# Neural-network predictions for known or invented materials

Task: estimate the ML-r2SCAN+rVV10 result for Tm₂Ca₂Se₅ (P3̄m1) (remark: 4f levels left out).
Answer: estimated band gap 2.03 eV

Q: What does ML-r2SCAN give for TlAs₄F₁₃ (I4̄)?
A: The energy of formation is -2.22 eV per atom.

Task: estimate the ML-r2SCAN with HSE06 band edges result for AuGa on AlN(0001) (remark: this method failed a lab check).
Answer: electron barrier 2.49 eV

Task: estimate the ML-r2SCAN+rVV10 with HSE06 band edges result for the Ru(0001)/ML WS₂ junction (remark: this method failed a lab check).
Answer: electron barrier 0.78 eV

Q: What does ML-r2SCAN give for the (111) surface of LiIr6Pt (Fm-3m)?
A: The surface energy is 2.04 J/m².

Task: estimate the ML-r2SCAN result for a-Co₂₆W₄₇B₁₇Na₁₀ (remark: a learned potential made the glass; the modulus is about 15% above a fully relaxed glass's).
Answer: Young's modulus 144 GPa

Q: What does ML-r2SCAN give for Ba2AlTaO6 (Fm-3m)?
A: The energy of formation is -3.31 eV per atom.

Task: estimate the ML-r2SCAN result for H19C17N7O8 (P21) (remark: without LO-TO splitting).
Answer: top optical phonon 3477 cm⁻¹